A fitted model's guesses for real and hypothetical materials.

With ML-DFT-r2SCAN, we obtain for Ga$_2$TaNb$_3$O$_{12}$ (space group Cm) a shear modulus of 84 GPa.

With ML-DFT-r2SCAN, we obtain for ScGeW2O (space group C2) a shear modulus of 82 GPa.